ML estimates for known or invented materials (not first-principles results)

ML-DFT (r2SCAN) run on TaNiPt2 in Pmmn, #59 finished: enthalpy of formation = -0.65 eV atom⁻¹
ML-r2SCAN+rVV10 run on Ca3ScSb2 in Ibam, Sc and Ca on each other's sites, charge: 0 finished: total energy change on exchanging the positions of two nearby atoms = 0.42 eV
ML-r2SCAN+rVV10 with HSE06 band edges run on cubic YN(100) deposited on tetragonal CuBSe2(110) finished: valence band offset ΔEv (positive if lower in CuBSe2) = 0.95 eV
ML-DFT (r2SCAN) run on La5PtSe4 in P-3m1, #164 finished: predicted band gap = 0.00 eV